Calculated results with some random noise added

According to approximate HSE06, a single H interstitial immediately neighbouring the Ti_Hf substitutional defect in ferroelectric orthorhombic HfO2 has a transition level above valence band (0/-2) of 4.22 eV.